Machine-learning estimates, not calculations

formula, space group, system, method, result
C, Fd-3m, "As migration by the interstitial mechanism, diamond-cubic, charge +3", ML-predicted r2SCAN, kinetic barrier to long-range diffusion 4 eV
Si, Fd-3m, "Ta on the Si site paired with a Si vacancy in charge state -2, diamond-cubic", estimated HSE06, energy barrier for diffusion (excluding formation) 1.93 eV
Nb, -, "H_Nb–V_Nb pair, bcc", ML-estimated r2SCAN, migration enthalpy 0.77 eV
"zircon, ZrSiO4", -, +1 state of Sb in interstitial configuration, surrogate r2SCAN, long-range migration barrier 0.58 eV
SiC, -, "vacancy-mediated Re_Si (V_Si partner), q = -2, 4H", ML-HSE06, diffusion barrier 3.42 eV
ZrO2, -, "-6 state of Cu_Zr + V_Zr complex, monoclinic", surrogate HSE06, migration barrier 2.52 eV
Y2O3, -, "Ba_Y–V_Y complex in charge state -4, bixbyite", ML-estimated r2SCAN, diffusion barrier 2.7 eV
WS2, P63/mmc, "Mo in interstitial configuration carrying total charge 0, bulk 2H", estimated r2SCAN, activation energy for migration 1.25 eV
orthorhombic NiSi, -, substitutional Mn on the Si sublattice diffusing with a Si vacancy, ML-estimated r2SCAN, diffusion barrier 1.74 eV
Al2O3, -, "interstitial Pd atoms carrying total charge +4, corundum", estimated r2SCAN, kinetic barrier to long-range diffusion 4.35 eV
β-Ga2O3, -, I_i [-1], ML-r2SCAN, kinetic barrier to long-range diffusion 0.74 eV
MgO, Fm-3m, "lutetium hopping via vacancies, rock-salt, on Mg's site, paired with a vacancy of Mg, charge -1", ML-estimated r2SCAN, energy barrier for diffusion (excluding formation) 3.03 eV